Calculated results with some random noise added

When an aluminum–arsenic divacancy (Vac_Al–Vac_As) in zincblende aluminium arsenide [F-43m, #216] is calculated with approximate HSE06 hybrid DFT, the double donor level (2+/+) below Ec is 1.99 eV. When a vacant tellurium site in cubic zinc telluride is calculated with approximate HSE06 hybrid DFT (remark: v_Te can rearrange into a lower defect), the transition level (2+/0) below Ec is 0.4 eV. We ran approximate HSE06 hybrid DFT on an yttrium atom occupying a zirconium lattice site in monoclinic ordered Hf0.5Zr0.5O2 [Pc, #7] (long-range-ordered alloy) and found that its acceptor level (0/−) below Ec is 5.03 eV. We ran approximate HSE06 hybrid DFT on an arsenic–zinc defect pair (As_Ga–Zn_Ga) in zincblende gallium(III) arsenide [F-43m, #216] and found that its acceptor level (0/−) below Ec is 0.14 eV. We ran approximate HSE06 hybrid DFT on a sodium–zinc defect pair (Na_Cu–Zn_Cu) in cuprite dicopper oxide and found that its donor level (+/0) below Ec is 0.49 eV. When P on Si's site next to Ti on Hf's site in HfSiO4 [I41/amd] is calculated with approximate HSE06 hybrid DFT (remark: P_Si–Ti_Hf(-5) may not be converged), the transition level (3−/5−) below Ec is 0.8 eV. When a cadmium–hydrogen defect pair (Cd_Ga–H_i) in zincblende gallium(III) phosphide [F-43m, #216] is calculated with approximate HSE06 hybrid DFT, the transition level (0/2−) below Ec is 0.7 eV. When an oxygen–nitrogen defect pair (O_N–N_i) in wurtzite aluminium nitride is calculated with approximate HSE06 hybrid DFT (remark: O_N–N_i(+2) is lower with its parts further apart; the host may rearrange around O_N–N_i(+2); the host may rearrange around O_N–N_i(+1)), the double donor level (2+/+) below Ec is 5.05 eV. We ran approximate HSE06 hybrid DFT on a lithium–vacancy defect pair (Li_Be–Vac_Be) in α-beryllia (remark: Li_Be–v_Be can rearrange into a lower defect) and found that its triple acceptor level (2−/3−) below Ec is 6.69 eV. When a lutetium–lithium defect pair (Lu_Hf–Li_i) in monoclinic hafnium dioxide [P2_1/c, #14] is calculated with approximate HSE06 hybrid DFT (remark: some electrons of Lu_Hf–Li_i(-1) may be the host's own), the acceptor level (0/−) below Ec is 0.18 eV. When a boron–hafnium defect pair (B_Si–Hf_Si) in alpha-quartz silicon dioxide [P3_221, #154] is calculated with approximate HSE06 hybrid DFT, the acceptor level (0/−) below Ec is 6.05 eV. When a hafnium–vacancy defect pair (Hf_Al–Vac_Al) in rhombohedral lanthanum aluminum oxide is calculated with approximate HSE06 hybrid DFT (remark: the host may rearrange around Hf_Al–v_Al(+1)), the transition level (+/2−) below Ec is 4.52 eV. When an oxygen–zirconium divacancy (Vac_O–Vac_Zr) in monoclinic zirconium oxide [P2_1/c, #14] is calculated with approximate HSE06 hybrid DFT, the triple acceptor level (2−/3−) below Ec is 0.63 eV. When a vacancy–hydrogen defect pair (Vac_N–H_i) in h-boron nitride [P6_3/mmc, #194] is calculated with approximate HSE06 hybrid DFT, the acceptor level (0/−) below Ec is 0.91 eV. When a boron–fluorine defect pair (B_Mg–F_O) in periclase (magnesia) is calculated with approximate HSE06 hybrid DFT (remark: B_Mg–F_O(-2) can rearrange into a lower defect; B_Mg–F_O can rearrange into a lower defect; at or just beyond a band edge in HSE06), the double acceptor level (−/2−) below Ec is 0.1 eV. When a silicon–silicon defect pair (Si_B–Si_B) in cubic boron monoarsenide [F-43m, #216] is calculated with approximate HSE06 hybrid DFT, the double donor level (2+/+) below Ec is 0.44 eV. We ran approximate HSE06 hybrid DFT on a vacancy of Se next to a vacancy of Se in zinc-blende ZnSe [F-43m] and found that its transition level (4+/2+) below Ec is 1.33 eV. We ran approximate HSE06 hybrid DFT on a native carbon interstitial in 4H-carborundum [P6_3mc, #186] and found that its double donor level (2+/+) below Ec is 2.07 eV. When a germanium–zinc defect pair (Ge_Al–Zn_Al) in corundum (aluminium oxide) is calculated with approximate HSE06 hybrid DFT, the double donor level (2+/+) below Ec is 8.19 eV. We ran approximate HSE06 hybrid DFT on a vacancy–fluorine defect pair (Vac_In–F_i) in c-indium sesquioxide (remark: v_In–F_i(0) can rearrange into a lower defect; the host may rearrange around v_In–F_i(0); v_In–F_i(-2) can rearrange into a lower defect; the host may rearrange around v_In–F_i(-2); v_In–F_i can rearrange into a lower defect) and found that its transition level (0/2−) below Ec is 0.54 eV.